{"compound": "BaSrSn₂Sb₂Se", "space_group": "Cm, monoclinic", "method": "ML-r2SCAN with spin–orbit coupling", "conduction-band spin splitting [meV]": 27.1}
{"compound": "RuS₃Cl₈", "space_group": "P1̄, triclinic", "method": "ML-r2SCAN with spin–orbit coupling", "conduction-band spin splitting [meV]": 0.0}
{"compound": "C₂₀H₁₄CaN₁₆Te₂", "space_group": "P1̄, triclinic", "method": "ML-r2SCAN with spin–orbit coupling", "conduction-band spin splitting [meV]": 0.0}
{"compound": "ScSnSbO₆", "space_group": "P4₂nm, tetragonal", "method": "ML-r2SCAN with spin–orbit coupling", "conduction-band spin splitting [meV]": 0.0}
{"compound": "CaGe₂", "space_group": "Pnma, orthorhombic", "method": "ML-r2SCAN with spin–orbit coupling", "conduction-band spin splitting [meV]": 0.0}
{"compound": "BaSi(PO₄)N", "space_group": "P3₂21, trigonal", "method": "ML-r2SCAN with spin–orbit coupling", "conduction-band spin splitting [meV]": 0.1}
{"compound": "KRbMgF₄", "space_group": "I4mm, tetragonal", "method": "ML-r2SCAN with spin–orbit coupling", "conduction-band spin splitting [meV]": 0.0}
{"compound": "Li₆BeZrF₁₂", "space_group": "I4₁/amd, tetragonal", "method": "ML-r2SCAN with spin–orbit coupling", "conduction-band spin splitting [meV]": 0.0}
{"compound": "POI", "space_group": "Pna21", "method": "ML-r2SCAN with spin–orbit coupling", "conduction-band spin splitting [meV]": 10.7}
{"compound": "Sr₂Al₂TiO₇", "space_group": "P2₁, monoclinic", "method": "ML-r2SCAN with spin–orbit coupling", "conduction-band spin splitting [meV]": 0.2}
{"compound": "Rb₂K₃TlI₆", "space_group": "C2/m, monoclinic", "method": "ML-r2SCAN with spin–orbit coupling", "conduction-band spin splitting [meV]": 0.0}
{"compound": "RbPHIn₃", "space_group": "C2/m, monoclinic", "method": "ML-r2SCAN with spin–orbit coupling", "conduction-band spin splitting [meV]": 0.0}
{"compound": "NaSr₁₀In₃SbAs₉", "space_group": "C2, monoclinic", "method": "ML-r2SCAN with spin–orbit coupling", "conduction-band spin splitting [meV]": 0.2}
{"compound": "K₃SiTe₃", "space_group": "C2/m, monoclinic", "method": "ML-r2SCAN with spin–orbit coupling", "conduction-band spin splitting [meV]": 0.0}
{"compound": "KTeTaO₆", "space_group": "Ima2, orthorhombic", "method": "ML-r2SCAN with spin–orbit coupling", "conduction-band spin splitting [meV]": 2.2}
{"compound": "C₁₄H₁₁NO₂", "space_group": "P1̄, triclinic", "method": "ML-r2SCAN with spin–orbit coupling", "conduction-band spin splitting [meV]": 0.0}
{"compound": "Al₂₇Sb₂₅N₂", "space_group": "P1, triclinic", "method": "ML-r2SCAN with spin–orbit coupling", "conduction-band spin splitting [meV]": 0.2}
{"compound": "C2H9GeNO", "space_group": "Pnma", "method": "ML-r2SCAN with spin–orbit coupling", "conduction-band spin splitting [meV]": 0.0}
{"compound": "Si₄H₁₀ClF₂N", "space_group": "P2₁/c, monoclinic", "method": "ML-r2SCAN with spin–orbit coupling", "conduction-band spin splitting [meV]": 0.0}
{"compound": "ZrSi₂S₆", "space_group": "P2/m, monoclinic", "method": "ML-r2SCAN with spin–orbit coupling", "conduction-band spin splitting [meV]": 0.0}
{"compound": "Zn₂AsBr", "space_group": "I4̄2d, tetragonal", "method": "ML-r2SCAN with spin–orbit coupling", "conduction-band spin splitting [meV]": 0.0}
{"compound": "LuGaF₆", "space_group": "Fm3̄m, cubic", "method": "ML-r2SCAN with spin–orbit coupling", "conduction-band spin splitting [meV]": 0.0}
{"compound": "RbCrAgTe₃O₁₂", "space_group": "P1̄, triclinic", "method": "ML-r2SCAN with spin–orbit coupling", "conduction-band spin splitting [meV]": 0.0}
{"compound": "HfMgRuO5", "space_group": "Pn-3", "method": "ML-r2SCAN with spin–orbit coupling", "conduction-band spin splitting [meV]": 0.0}